{"formula": "CsHoNa2O8P2", "sg": "P-3m1", "case": "Na_Cs, optimal growth conditions for forming the defect", "xc": "ML-r2SCAN with HSE06 band edges", "remark": "further charges may be stable", "formation energy with Fermi level in mid gap [eV]": 0.7}
{"formula": "melt-quenched amorphous Al0.88Ti0.06Ta0.06O1.45N0.09", "xc": "ML-HSE06", "remark": "a learned potential made the glass", "predicted gap with tail states [eV]": 4.2}
{"formula": "As3K4O16PV2", "sg": "P21212", "xc": "ML-r2SCAN+U", "energy of formation [eV/atom]": -2.1}
{"formula": "MnO2", "sg": "Pbca", "case": "Co_Mn", "xc": "an ML model of the study of a defect (r2SCAN, against HSE06's band edges)", "remark": "further charges may be stable", "defect's formation energy in mid-gap, under the growth that favours it [eV]": 1.2}